Compound	Symmetry	System	Theory	Remark	Result
Li(110) coating on ruthenium diboride-type OsB$_2$(110)	-	-	ML-r2SCAN+rVV10	this method failed a lab check	work of separation 2.85 J/m²
As$_2$F$_{20}$O$_2$Sc$_3$Tl$_3$	P1	-	ML-DFT (r2SCAN)	-	formation energy -2.97 eV/atom
As$_8$CV$_9$	P$\bar{6}$m2	-	ML-DFT (r2SCAN)	-	formation energy -0.57 eV/atom
cubic MgAl$_2$O$_4$(110) with a NaCl-type LiI(100) overlayer	-	-	ML-r2SCAN+rVV10	this method failed a lab check	work of separation 0.82 J/m²
Mg2HfSe4	Pnma	Mg and Hf on each other's sites, charge: 0	ML-DFT (r2SCAN)	-	energy to exchange two nearby atoms 1.11 eV
MgRhZn	P$\bar{3}$1m	Rh–Zn antisite pair, charge: 0	ML-DFT (r2SCAN)	-	energy to exchange two nearby atoms 1.14 eV
YGe	P4/mmm	(001) surface	ML-DFT (r2SCAN)	-	work function 4.20 eV
Pm-3m LaCd(110) on Pmc21 AlInSb2(010) [wurtzite (10-10)]	-	-	ML-r2SCAN+rVV10	this method failed a lab check	work of separation 1.48 J/m²
amorphous 57.1SiO$_2$–14.3La$_2$O$_3$–28.6TiO$_2$ (mol%)	-	-	ML-DFT (r2SCAN)	a learned potential made the glass	static dielectric constant 12.4
yttrium	Im$\bar{3}$m	dilute Si impurity	ML-DFT (r2SCAN)	-	heat of solution from its element -1.03 eV
a-ScNdO$_3$/GaN stack	-	-	ML-r2SCAN with hybrid band edges	a learned potential made the glass; this method failed a lab check; 4f levels left out	electron barrier 1.58 eV
Sn(100) coating on S-terminated 211 MAX-type Ti$_2$SC(0001)	-	-	ML-r2SCAN+rVV10	this method failed a lab check	work of separation 1.07 J/m²